Read every value below as a machine-learned estimate of what the stated method would give, not as a calculation or measurement. Some random noise has been added.

For Nb on Ge's site next to Si on Ge's site in diamond-cubic Ge (Fd-3m), the binding energy (positive if they attract) (between neutral defects) at the estimated HSE06 level of theory is 0.6 eV.
According to estimated r2SCAN, the relaxed work of separation (cost per unit area of detaching the film, with the impurity on the more favourable face) for the NiAl(110)/WSi-terminated W5Si3-type W₅Si₃(110) interface with 1.3e15 atoms/cm² of N (remark: not checked against measurements) equals 1.41 J/m2.
The value we adopt for the estimated r2SCAN interface segregation energy of a substitutional Ga atom at the interface of Ge(111) with an overlayer of Mo₃Ge (remark: an idealized interface) is about -0.75 eV.
The estimated r2SCAN value of the interface segregation energy (lowest-energy interface site minus semiconductor bulk site) for Zn on the Si sublattice at the Si(110) face beneath a layer of ErSi (CrB type) (remark: an idealized interface) is about -1.57 eV.
Going by estimated HSE06, the binding energy of the complex for neutral defects (isolated defects minus complex) for a nearest-neighbor F_Si–Pd_Ge pair in zincblende Si₀.₅Ge₀.₅ (F4̄3m, ordered alloy structure) should be 1.9 eV.
At the estimated HSE06 level, the pair binding energy for a single Zr atom replacing W as a nearest neighbour of the Bi-on-Se substitution in 1L WSe₂ (remark: all defects neutral) is 0.8 eV.
In the case of Bi occupying one Si site at the interface between Sr and SiGe(001) (remark: an idealized interface), the segregation energy (dopant energy at the best interface site minus that inside the semiconductor) from estimated r2SCAN is -2.2 eV.
If you need the association energy (neutral pair from neutral constituents, positive means attraction) for an Ag interstitial defect neighboring an Ag interstitial defect in Si, estimated HSE06 gives 0.7 eV.
Note on the Ag(001)/TaN(110) (rock salt type) boundary decorated with O at a dose of 3.7e14 cm^-2 (remark: not checked against measurements): work of separation after relaxation with estimated r2SCAN is 0.8 J/m2.
System: the Cu(111)/N-terminated TaN(101̄2) (tungsten carbide type) interface with 7.8e14 atoms/cm² of C (remark: not checked against measurements); functional: estimated r2SCAN; work of adhesion (energy per area to part the interface into relaxed surfaces, leaving the impurity where the energy is lower): 1.7 J/m2.
The estimated HSE06 data give the binding energy of the added interstitial for the complex formed when an interstitial Cr atom joins the vacancy-dopant cluster MgV in diamond-cubic Ge (remark: all defects neutral) as about 2.2 eV.
For Nb(110) on matlockite-type LaOCl(001) with O at 0.44 monolayer coverage between them (remark: not checked against measurements), we find the estimated r2SCAN relaxed work of separation (impurity left on the energetically preferred surface) to be 0.88 J/m2.
We report the estimated r2SCAN relaxed separation work for rhombohedral oxyfluoride-type YOF(0001) coated with Au(111), with 4.0e14 atoms/cm² of F at the boundary (remark: not checked against measurements) as 0.5 J/m2.
Within the estimated r2SCAN approximation, the work of separation for the Pd(111)-on-rock salt-type TiN(001) interface carrying F impurities at 9.0e14 cm⁻² (remark: not checked against measurements) takes the value 0.3 J/m2.
Entry for a monovacancy with one S and three B substituted in its first shell in diamond-cubic Ge: estimated HSE06 overall cluster binding energy (all species neutral, positive when more stable than the fully separated parts) = 2.74 eV.
Method: estimated HSE06; property: neutral-pair binding energy (positive when the pair is more stable than its separate neutral parts); structure: 1L WS₂ with a vacancy left by a missing W atom sitting right next to the Zn adatom; value: 4.2 eV.
With exchange and correlation described by estimated r2SCAN, the best-site segregation energy for the Co interstitial sitting between the Li (bcc) film and the Si(001) surface (remark: an idealized interface) is -1.0 eV.
Turning to the Au(001)/rutile-type IrO₂(100) boundary decorated with Cl at an areal density of 10.6 nm^-2 (remark: this method has passed no lab check, and failed one on pairs that react), the estimated r2SCAN+rVV10 relaxed separation work amounts to 2.0 J/m2.
